Surrogate-model predictions

4H-SiC (P63mc), empty Si lattice site directly beside the Cl_Si substitutional defect by estimated HSE06 -> neutral complex dissociation energy 3.28 eV
baddeleyite (ZrO2), Be on Zr's site next to Ga on Zr's site by ML-predicted HSE06 -> binding energy for Be_Zr(+1) + Ga_Zr(0) → Be_Zr–Ga_Zr(+1) 1.24 eV
rutile GeO2, one In atom in place of a host Ge atom with one Ga atom in place of a host Ge atom as its nearest neighbour by surrogate HSE06 -> fixed-charge binding energy for Ga_Ge(-1) + In_Ge(-1) → Ga_Ge–In_Ge(-2) -0.43 eV
zinc-blende GaSb, Te_Sb-Cu_i complex by surrogate HSE06 -> binding energy (positive if they attract) (Te_Sb(+1) + Cu_i(+1) → Te_Sb–Cu_i(+2)) -0.22 eV
monoclinic HfO2, 1NN complex of Be occupying one Hf site with the Be_i defect by estimated HSE06 -> binding energy (positive if they attract) (between neutral defects) 8.45 eV
α-Al2O3, complex of Ca on the Al sublattice and an interstitial Cr atom at nearest-neighbour separation by ML-estimated HSE06 -> pair binding energy (Ca_Al(0) + Cr_i(+3) → Ca_Al–Cr_i(+3)) 0.92 eV
2H-WS2 (P63/mmc), O on S's site next to W on S's site by estimated HSE06 -> binding energy of the neutral pair 0.13 eV
MgO (Fm-3m), nearest-neighbour pair of an extra Co atom between lattice sites and a single Sr atom replacing Mg by estimated HSE06 -> stabilization energy of the pair in Sr_Mg(0) + Co_i(0) → Sr_Mg–Co_i(0) 0.25 eV
fluorite CaF2, one Mg atom in place of a host Ca atom adjacent to a single Cu interstitial by ML-HSE06 -> binding energy, neutral complex from neutral partners 0.5 eV
diamond, Pt_C-Cu_i complex by ML-HSE06 -> binding energy (positive if they attract) (Pt_C(-1) + Cu_i(0) → Pt_C–Cu_i(-1)) 3.24 eV
diamond-cubic germanium, substitutional Si complexed with the vanadium interstitial by surrogate hybrid DFT (HSE06) -> association energy for Fermi energy at mid-gap (isolated defects minus complex) 0.12 eV
alpha-quartz SiO2 (P3221), Te_O-Li_i pair by ML-predicted HSE06 -> binding energy of the complex formed via Te_O(+1) + Li_i(+1) → Te_O–Li_i(+2) -0.69 eV
bixbyite In2O3, C_O substitutional defect as a nearest neighbour of the La_In substitutional defect by ML-HSE06 -> binding energy when E_F lies at the conduction band's bottom 0.05 eV
zinc-blende GaAs, Cu occupying one Ga site directly beside a single Al atom replacing Ga by ML-HSE06 -> binding energy of the neutral pair 0 eV
beta-Ga2O3 (C2/m), nearest-neighbor pair of a missing O atom and Y at a Ga site by estimated HSE06 -> binding energy evaluated at mid-gap 0.21 eV
diamond cubic Si, one K atom in an interstitial position immediately neighbouring B at a site normally held by Si by ML-estimated HSE06 -> binding energy (positive if they attract) (between neutral defects) 1.49 eV
InGaZnO4 (P2/m), Zr at a site normally held by Ga next to a single Na interstitial, an ordered alloy by estimated HSE06 -> binding energy of the +2 complex -0.21 eV
rutile SnO2, 1NN complex of the N-on-O substitution with N occupying one O site by estimated HSE06 -> binding energy for all-neutral constituents 0.32 eV
zinc-blende InP, Cu at an In site next to N on the P site by surrogate HSE06 -> binding energy (attraction positive) for Cu_In(-2) + N_P(0) → Cu_In–N_P(-2) 0.06 eV
HfZrO4 (Pc), single La atom replacing Hf paired with the Ga_Hf substitutional defect at nearest-neighbour distance, an ordered alloy by ML-predicted HSE06 -> energy released by the reaction Ga_Hf(-3) + La_Hf(-1) → Ga_Hf–La_Hf(-4) -0.2 eV
bulk hexagonal BN, extra Cu atom between lattice sites paired with the Cl_N substitutional defect at nearest-neighbour distance by surrogate HSE06 -> association energy for Cl_N(0) + Cu_i(-1) → Cl_N–Cu_i(-1) 2.11 eV
tetragonal SrTiO3, substitutional Al on the Ti site paired with a single Cd atom replacing Ti at nearest-neighbour distance by ML-predicted HSE06 -> binding energy (positive if they attract) (Al_Ti(0) + Cd_Ti(0) → Al_Ti–Cd_Ti(0)) 0.53 eV
wurtzite GaN (P63mc), nearest-neighbour pair of Cu substituting for Ga and one Zn atom in place of a host Ga atom by surrogate HSE06 -> binding energy for all-neutral constituents 0.43 eV
zinc-blende ZnSe (F-43m), Ti on Zn's site next to Zr on Zn's site by estimated HSE06 -> binding energy (positive if they attract) (Ti_Zn(0) + Zr_Zn(+2) → Ti_Zn–Zr_Zn(+2)) 0.26 eV
sinoite (Si2N2O), Na on Si's site next to a vacancy of O by estimated HSE06 -> binding energy for Na_Si(-1) + v_O(0) → Na_Si–v_O(-1) 3.67 eV
wurtzite BeO (P63mc), Cu_i defect directly beside a single Zr atom replacing Be by ML-HSE06 -> complex binding energy with E_F at the valence band's top -2.22 eV